Neither calculated nor measured, every value below is a machine-learned model's estimate of what the named method would find. Some random noise has been added.

We report the ML-HSE06 hybrid DFT complex binding energy (neutral defects, positive if bound) for a pair made of substitutional Ca on the La site and substitutional Si on the O site (Ca_La–Si_O) in rhombohedral perovskite lanthanum aluminum oxide as 1.7 eV.
For a system consisting of the complex formed by an O self-interstitial and O-site P (Oᵢ–P_O) in wurtzite BeO (#186), the ML-HSE06 hybrid DFT pairing energy for neutral defects (> 0 is attractive) is 3.8 eV.
ML-HSE06 hybrid DFT puts the association energy (neutral pair from neutral constituents, positive = bound) for the complex formed by Ti-site P and the S interstitial in antiferrodistortive SrTiO3 at about 4.1 eV.
According to ML-HSE06 hybrid DFT, the binding energy (positive if they attract) (between neutral defects) for Si on O's site next to interstitial O in alpha-quartz GeO2 (P3121) equals about 4.1 eV.
Method: ML-HSE06 hybrid DFT; property: binding energy of the complex (neutral pair from neutral constituents, > 0 is attractive); structure: a defect pair of C incorporated on the O sublattice and an interstitial Mn atom in θ-Al₂O₃ (C2/m); value: 5.3 eV.
What does ML-HSE06 hybrid DFT give for the complex binding energy (neutral pair from neutral constituents, isolated defects minus complex) of the P-Cr pair (P<sub>Hf</sub>–Cr<sub>Zr</sub>) in HfZrO<sub>4</sub> (Pc, atomically ordered alloy)? 4.8 eV.
ML-HSE06 hybrid DFT puts the complex binding energy (neutral defects, energy cost of separating the pair) for interstitial sulfur neighboring titanium substituting for zinc in cubic zinc monoselenide at about 2.8 eV.
Q: What is the ML-HSE06 hybrid DFT defect-defect binding energy for a defect pair in monolayer molybdenum disulfide with vanadium at a site normally held by Mo next to one zinc atom adsorbed on the sheet (remark: all defects neutral)? A: 1.9 eV.
Q: What is the ML-HSE06 hybrid DFT binding energy (positive if they attract) (between neutral defects) for a Mn dopant on a Si site adjacent to H in an interstitial position in disilicon dinitride oxide (Cmc21)? A: 4.6 eV.
The table lists the ML-HSE06 hybrid DFT binding energy (positive if they attract) (between neutral defects) for Na_i-Va_O in HfSiO4 (hafnium orthosilicate) (I41/amd, tetragonal) as 2.48 eV.
The table lists the ML-HSE06 hybrid DFT binding energy (positive if they attract) (between neutral defects) for the palladium interstitial next to a strontium atom occupying a scandium lattice site in cubic Sc₂O₃ (Ia-3, #206) as 4.52 eV.
For reference, the ML-HSE06 hybrid DFT binding energy (positive if they attract) (between neutral defects) for a complex of arsenic incorporated on the oxygen sublattice and the ruthenium interstitial in rhombohedral lanthanum aluminium oxide (R-3c, rhombohedral) is 4.0 eV.
Next is a missing O atom neighboring Re substituting for Sc (VO–ReSc) in cubic Sc$_{2}$O$_{3}$ (No. 206), where ML-HSE06 hybrid DFT puts the E$_{bind}$ (neutral defects, isolated defects minus complex) at 0.1 eV.
The ML-HSE06 hybrid DFT number for the association energy (> 0 is attractive) for neutral pair from neutral constituents of a vacancy of O next to interstitial Mn in rutile TiO2 (P42/mnm) is 0.0 eV.
The ML-HSE06 hybrid DFT data give the binding energy (positive = bound) for neutral pair from neutral constituents for the fluorine–palladium complex (F_N–Pd_i) in c-boron nitride as 4.06 eV.
The complex binding energy (isolated defects minus complex) for neutral pair from neutral constituents obtained with ML-HSE06 hybrid DFT for Co at the B position neighboring Au at the B position (Co_{B}–Au_{B}) in zinc-blende AsB is 0.7 eV.
Property: E_bind for neutral defects (energy cost of separating the pair); system: a zirconium substitutional on aluminum neighboring a germanium substitutional on lanthanum in rhombohedral lanthanum aluminate; ML-HSE06 hybrid DFT value: about 1.38 eV.
For reference, the ML-HSE06 hybrid DFT association energy for neutral pair from neutral constituents (> 0 is attractive) for the complex formed by Ta incorporated on the In sublattice and N incorporated on the O sublattice (Ta_In–N_O) in bixbyite indium oxide is 2.6 eV.
